compound  space group  method  interband imaginary permittivity ε″ at 3 eV
V2Zn  P42/mnm  ML-r2SCAN  17.9
Hf3Mn21Ge2Sb6  P4/mmm  ML-r2SCAN  12.9
Sc2OsAuB  P4/mmm  ML-r2SCAN  11.3
Ir2CuGa2  P4/mbm  ML-r2SCAN  10.0
CaAl3  P4mm  ML-r2SCAN  17.2
Rh5Al6  Pmm2  ML-r2SCAN  9.3
Zn11In3SnGeTe  P4/mmm  ML-r2SCAN+rVV10  11.1
RhCr5  Cmcm  ML-r2SCAN+rVV10  24.7
Zr6Pd16In7  Fm-3m  ML-r2SCAN  12.2
Sr4RhAg3  Pmm2  ML-r2SCAN  5.81
Sc7Ga7Sn6S2N2  I-4  ML-r2SCAN  17.0
MnAl2MoPt  P2/m  ML-r2SCAN  16.5
Ca2ZnCuN  P4/mmm  ML-r2SCAN+rVV10  7.52
Si2Ni2Sn2Pd5  I4/mmm  ML-r2SCAN  11.1
NbRhZnCu  I-4m2  ML-r2SCAN  19.9
La6AlTe2  P-62m  ML-r2SCAN  8.3
Sr7Ti12In14CuSn3  R3m  ML-r2SCAN  12.9
BiCu4In6  I-42m  ML-r2SCAN  10.6
Zr3Ag2Mg4  C2/m  ML-r2SCAN  11.6
Ga3AgSn3Pt  Pm-3m  ML-r2SCAN  11.5
RhPt4Al  C2/m  ML-r2SCAN  12.7
ZrScAs3W2  R-3m  ML-r2SCAN  15.5
Cr4SbGeC2  P-6m2  ML-r2SCAN  13.4
TiNb2Cu  Ama2  ML-r2SCAN  16.3